Values estimated by a neural network (not simulated directly).

According to ML-HSE, sulfur at the fluorine position (S_F) in Mg5B3O9F [No. 62] (remark: further charges may be stable) has a donor level (1+/0) above Ev of 2.42 eV.
At the ML-r2SCAN with HSE06 band edges level, Br on S's site in BaPd2S4 [P21/m] (remark: further charges may be stable) shows a donor level (1+/0) above Ev of 0.79 eV.